a-Ge3Se30Si25Te42 was studied in ML-r2SCAN+D3 (remark: a learned potential made the glass), where its predicted band gap E_g excluding band-tail states equals 1.50 eV.
Mg4Cu2Sc5 (P-4m2) was studied in ML-r²SCAN, where its Drude plasma frequency equals 2.53 eV.
a tetragonal Mo2B(001)/orthorhombic CaZrO3(010) Schottky contact was studied in ML-r2SCAN+rVV10 with HSE06 band edges (remark: this method failed a lab check), where its electron barrier height equals 1.76 eV.
a PtBi2/GaN(0001) Schottky junction was studied in ML-r2SCAN with HSE06 band edges (remark: this method failed a lab check), where its electron barrier height equals 0.75 eV.
a crystalline Ag3Ta electrode on ZrO2 was studied in ML-r²SCAN (remark: a learned potential made the glass), where its unrelaxed interfacial separation energy per unit area equals 1.91 J m-2.
Within ML-HSE06+SOC, a GaAs1−xPx (x = 0.8125)/InxAl1−xP (x = 0.5) heterostructure on GaAs(110) (remark: this method failed a lab check) is found to have a conduction-band edge of In0.5Al0.5P above that of GaAs0.1875P0.8125 of -0.04 eV.
Within ML-r2SCAN+rVV10 with HSE06 band edges, LiTaO3(11−20) covered by Sb(0001) is found to have an electron barrier height of 1.56 eV.
a crystalline Al3Zr electrode on Al2O3, with 7 interfacial O atoms per nm² was studied in ML-r²SCAN (remark: a learned potential made the glass), where its unrelaxed interfacial separation energy per unit area equals 2.32 J m-2.
Mg9In10Sn12O48 (F222) was studied in ML-HSE, where its predicted bandgap equals 3.31 eV.
Within ML-r2SCAN+D4, Ba3PtBi2As (C2/m) is found to have an E_form of -1.03 eV/atom.
a hexagonal TiGe2(10-10)/orthorhombic inverse perovskite Sr3SiO(100) Schottky contact was studied in ML-r2SCAN+rVV10 with HSE06 band edges (remark: this method failed a lab check), where its electron barrier height equals 0.67 eV.
Within ML-r2SCAN+U, AgCoBr2Cl (C2/m) is found to have an E_form of -0.69 eV/atom.
Within an ML model of a dielectric-dependent hybrid+SOC, a β-(AlxGa1−x)2O3 (x = 0.375)/β-Al0.25In0.5Ga1.25O3 heterostructure on β-AlIn0.25Ga0.75O3(010) (remark: this method failed a lab check) is found to have a conduction-band edge of β-Al0.25In0.5Ga1.25O3 above that of β-Al0.75Ga1.25O3 of -1.11 eV.
Within ML-HSE, Ba3Nd4S9 (C2/m) (remark: 4f levels left out) is found to have a predicted bandgap of 2.53 eV.
Within an ML model of the study of adsorption in HSE06 (starting from r2SCAN's structures), Zr2ZnRu2(20-1) (C2/m) is found to have an energy of adsorption of CO from the Heyd–Scuseria–Ernzerhof (HSE06) functional of -2.13 eV.
the a-SiO2/a-HfO2 interface with Pa–Tc oxide interlayer (cation ratio 75:25) was studied in ML-r²SCAN (remark: a learned potential made the glass; this method failed a lab check; the HfO2 is largely crystalline), where its V_t shift equals -0.331 V.
Within ML-r2SCAN+rVV10, C7H5Br2O2Re (P21/m) is found to have a m_h* of 8.0 m_0.
Within ML-r2SCAN with hybrid band edges, a Nb0.9Al0.1O2.4 gate dielectric on 4H-SiC (remark: a learned potential made the glass; this method failed a lab check) is found to have an electron tunneling barrier of -0.21 eV.
Y8Zn2In(111) (C2/m) was studied in ML-r²SCAN, where its work function φ equals 3.03 eV.
A F-for-O substitution in Na3SbO3 (I-43m) was studied in ML-r2SCAN with HSE06 band edges (remark: further charges may be stable), where its charge-state transition level (+/0) referenced to the VBM equals 1.98 eV.
Ba5SnGeN6 (P212121) was studied in ML-G0W0 with spin-orbit coupling, where its predicted bandgap equals 2.44 eV.
Within ML-HSE, a Pd-for-Al substitution in Ca4Al2Si2O11 (C2) (remark: further charges may be stable) is found to have a charge-state transition level (0/−) referenced to the VBM of 3.18 eV.
The Ga–In exchange defect in ordered In0.25Ga0.75Sb (P-43m) (charge: 0) was studied in ML-r2SCAN+rVV10, where its antisite pair formation energy (nearby sites) equals -0.12 eV.
Within ML-r2SCAN+rVV10, a neutral O-site vacancy in RbTlO2 (R-3m) (O-rich) is found to have an E_form of 2.58 eV.
ordered Sr4.5Ca0.5Pd3 (I4/m) was studied in ML-r²SCAN, where its Drude plasma frequency equals 2.22 eV.
Within ML-r2SCAN with HSE06's shift, a-Ge19In14Pb58Se9 (remark: a learned potential made the glass; this method failed a lab check) is found to have a predicted Tauc gap of 0.75 eV.
LaAlSb2 (R-3m) was studied in ML-HSE, where its predicted bandgap equals 0.00 eV.
LiMgAl4(112) (P4/mmm) was studied in ML-r²SCAN, where its surface energy equals 0.79 J m-2.
N vacancy in SrSiN2 (Cmce) was studied in ML-HSE (remark: further charges may be stable), where its charge-state transition level (+/0) referenced to the VBM equals 3.12 eV.
Within ML-HSE, the (11-20) surface of barium hexafluoronickelate(IV) (R-3m) (from the bulk band edges) is found to have a valence band maximum below the vacuum level of 10.70 eV.
SbOCl (2L) was studied in ML-r2SCAN+rVV10 (remark: this method failed a lab check), where its work of adhesion equals 0.332 J m-2.
a-Al2O3-TiO2-HfO2 (36.1 mol% Al2O3 and 9.5 mol% HfO2, balance TiO2) was studied in ML-r2SCAN+rVV10 (remark: a learned potential made the glass), where its modulus of elasticity equals 146 GPa.